# Output of a DFT surrogate for possibly hypothetical materials (not calculations)

| Crystal | Functional | Electron barrier [eV] |
|---|---|---|
| Re(0001)/HfO2(210) (polar orthorhombic hafnia structure) interface | ML-r2SCAN+rVV10 with HSE06 band edges | 2.53 |
| Pb(001)/BeO(10−10) (wurtzite type) interface | ML-r2SCAN+rVV10 with HSE06 band edges | 5.03 |